Estimates, from a fitted model

For each compound: ML-estimated bandgap [electron volts]; ML-estimated Debye characteristic temperature [K]
Al2.4B3.6P (R-3m) 2.19, 910
EuHoCuS3 1.92, 270
MgB2O4 (I-42d) 8.49, 930
CsLa3H10 2.97, 280
LiGa1.95Sc0.05AgSe4 2.25, 220
BSbScO4Cl 3.67, 350
Cs2Ir0.9Ru0.1Br6 1.35, 100
Cs6FHo21Te34 1.20, 160